Learned estimates of DFT results for known or invented materials (not first-principles results)

Ta2Co/Si(111) interface by ML-r2SCAN with HSE06 band edges (remark: this method failed a lab check) → barrier height ΦBn 0.52 eV